{"formula": "crystalline Pd3Al on amorphous HfSiO4", "xc": "ML-r2SCAN", "remark": "a learned potential made the glass", "unrelaxed work of separation [J/m²]": 0.84}
{"formula": "largely disordered Sc₃Ir/a-Al₂O₃, interfacial oxygen 7 nm⁻²", "xc": "ML-r2SCAN", "remark": "a learned potential made the glass", "unrelaxed work of separation [J/m²]": 3.12}
{"formula": "PtSn/a-SiO₂", "xc": "ML-r2SCAN", "remark": "a learned potential made the glass", "unrelaxed work of separation [J/m²]": 0.07}
{"formula": "W₃Ta/a-SiO₂", "xc": "ML-r2SCAN", "remark": "a learned potential made the glass", "unrelaxed work of separation [J/m²]": 2.15}